Surrogate-model predictions

Within estimated DFT-HSE06, a calcium–hafnium defect pair (Ca_Ga–Hf_Ga) in hexagonal gallium nitride is found to have an E_bind (energy released on pairing) for (Ca_Ga–Hf_Ga)• from Ca_Ga× + Hf_Ga• of 0.24 eV.
A calcium–lutetium defect pair (Ca_Hf–Lu_Hf) in ferroelectric orthorhombic hafnium oxide was studied in estimated DFT-HSE06 (remark: shallow levels aren't counted), where its (1+/0) thermodynamic transition level above the valence band edge equals 0.61 eV.
P on Ga's site next to Sr on Ga's site in beta-Ga2O3 (C2/m) was studied in surrogate DFT-HSE06 (remark: shallow levels aren't counted), where its (2+/1+) thermodynamic transition level above the valence band edge equals 0.39 eV.
A calcium–nitrogen defect pair (Ca_La–N_O) in A-lanthanum oxide was studied in estimated DFT-HSE06, where its E_bind (energy released on pairing) for (Ca_La–N_O)•••• from Ca_La′ + N_O••••• equals 1.47 eV.
Within ML-DFT-HSE06, interstitial Cr next to interstitial Na in diamond cubic Si (Fd-3m) is found to have an E_bind (energy released on pairing) for E_F at the CBM of 0.3 eV.
Within surrogate DFT-HSE06, a zinc–chromium defect pair (Zn_Al–Crᵢ) in wurtzite aluminum nitride (P6₃mc) is found to have an E_bind (energy released on pairing) for (Zn_Al–Crᵢ)•• from Zn_Al× + Crᵢ•• of 1.74 eV.
Within estimated DFT-HSE06, a boron–scandium defect pair (B_Si–Sc_Si) in beta-silicon nitride is found to have an E_bind (energy released on pairing) for (B_Si–Sc_Si)′′ from B_Si′ + Sc_Si′ of -0.42 eV.
Within ML-estimated DFT-HSE06, Hf on Zn's site next to interstitial Co in wurtzite ZnO (P63mc) is found to have an E_bind (energy released on pairing) for neutral pair from neutral constituents of -0.7 eV.
Within ML-DFT-HSE06, Fe on Al's site next to Hf on Al's site in alpha-Al2O3 (R-3c) (remark: shallow levels aren't counted) is found to have a (1+/0) thermodynamic transition level above the valence band edge of 3.43 eV.
A carbon–sodium defect pair (C_O–Na_Zr) in m-zirconia was studied in estimated DFT-HSE06 (remark: shallow levels aren't counted), where its (1+/0) thermodynamic transition level above the valence band edge equals 3.47 eV.
An indium–vacancy defect pair (In_Si–V_Si) in 4H-silicon carbide (P6₃mc) was studied in estimated DFT-HSE06 (remark: shallow levels aren't counted), where its (2−/3−) thermodynamic transition level above the valence band edge equals 2.67 eV.
Within surrogate DFT-HSE06, As on Ge's site next to interstitial Cl in diamond-cubic Ge (Fd-3m) (remark: shallow levels aren't counted) is found to have a (2+/1+) thermodynamic transition level above the valence band edge of 0.28 eV.
Within surrogate DFT-HSE06, Ti migration by the interstitial mechanism in ZnSe (F-43m) (zinc-blende, charge +2) is found to have a migration barrier of 1.25 eV.
A nitrogen–phosphorus defect pair (N_Si–P_Si) in zinc blende Si₀.₅Ge₀.₅ (compositionally ordered alloy) was studied in estimated DFT-HSE06, where its E_bind (energy released on pairing) for neutral pair from neutral constituents equals 0.93 eV.
Interstitial tellurium diffusion in garnet YAG (neutral charge state) was studied in estimated DFT-HSE06, where its migration barrier equals 0.81 eV.
Within ML-estimated DFT-HSE06, Lu on W's site next to Sb on W's site in 2H-WS2 (P63/mmc) (remark: shallow levels aren't counted) is found to have a (1−/2−) thermodynamic transition level above the valence band edge of 0.37 eV.
A tellurium–fluorine defect pair (Te_S–Fᵢ) in 2H-molybdenum disulfide was studied in ML-DFT-HSE06, where its E_bind (energy released on pairing) for neutral pair from neutral constituents equals 0.19 eV.
Within ML-DFT-HSE06, a barium–silicon defect pair (Ba_Ga–Si_In) in CuAu-I ordered In₀.₅Ga₀.₅As (compositionally ordered alloy) is found to have an E_bind (energy released on pairing) for neutral pair from neutral constituents of 1.04 eV.
Within ML-estimated DFT-HSE06, a fluorine–chromium defect pair (F_O–Crᵢ) in anatase (titanium dioxide) (remark: shallow levels aren't counted) is found to have a (5+/4+) thermodynamic transition level above the valence band edge of 1.47 eV.
Within ML-estimated DFT-HSE06, a germanium–carbon defect pair (Ge_Si–Cᵢ) in alpha-quartz silica is found to have an E_bind (energy released on pairing) for (Ge_Si–Cᵢ)′′ from Ge_Si× + Cᵢ′′ of 0.98 eV.
Within ML-DFT-HSE06, a molybdenum–tin defect pair (Mo_La–Sn_Al) in rhombohedral lanthanum aluminate (R3̄c) (remark: shallow levels aren't counted) is found to have a (3+/2+) thermodynamic transition level above the valence band edge of 2.28 eV.
Interstitial zirconium diffusion in zinc blende cadmium telluride (4+ charge state) was studied in ML-predicted DFT-HSE06, where its migration barrier equals 1.62 eV.
Within ML-predicted DFT-r2SCAN, zirconium-vacancy-assisted migration of zirconium-site indium in rock salt zirconium nitride is found to have a migration barrier of 4.06 eV.
Within estimated DFT-r2SCAN, interstitial fluorine diffusion in zinc blende ZnS (1+ charge state) is found to have a migration barrier of 1.43 eV.